These calculated values have been blurred a little, so none is exact

| crystal | case | theory | remark | binding energy (positive if they attract) (Ca_Hf(0) + Mg_Hf(0) → Ca_Hf–Mg_Hf(0)) [eV] |
|---|---|---|---|---|
| monoclinic HfO2 | Ca on Hf's site next to Mg on Hf's site | approximate HSE06 | the host may rearrange around Ca_Hf–Mg_Hf(0); the host may rearrange around Ca_Hf(0) | 1.16 |